Estimates, from a fitted model

For each compound: ML-estimated linear thermal expansion coefficient [10⁻⁶/K]; ML-estimated bulk modulus [gigapascals]; ML-estimated average volume per atom [Å³]
ZrO0.4S1.6 is 10.0, 61, 19.8
Li3Sc3Fe2W6O27 is 8.9, 140, 11.2
Fe2N0.658Al0.0131In0.2489 is 14.6, 173, 11.0
holmium thiophosphate (space group I4_1/amd) is 10.6, 52, 23
Sr2Tb2SnRu2O11 is 8.8, 151, 13.0
RbSrGaF6 is 20.1, 41.9, 15.8
KDyO2 is 13.2, 86, 16.1
Mg3Al2Ge3O12 is 6.7, 161, 9.9
SmAgW2O8 is 9.6, 113, 13.3
Li0.2Mg0.8 is 30.9, 31.4, 22
TaGe8W3Pd2 is 9.8, 179, 15.7
Zr6Nb4B3S5 is 7.8, 170, 15.9
Cd3CuReSe4O14 is 14.4, 46.1, 14.6
rubidium tetrathiophosphate is 33.7, 18.0, 30
FeCoPtMn is 11.5, 175, 13.0
SrEuCrO4 is 9.5, 141, 12.8
KTb(TeO4)2 is 10.9, 84, 14.4
K2Rb2MoCl8 is 32.1, 14.7, 30
Cr3.7Pt0.3 is 9.8, 193, 12.2
SrBeFe2P2O10 is 8.1, 101, 11.6
Fe4O18P5Y is 7.6, 96, 11.8
P2Se3O9 (space group P63/m) is 19.7, 31.5, 13.8
Ca3Sb2Si3O12 is 9.2, 82, 13.3
La0.12Ho0.88 is 10.3, 39.6, 32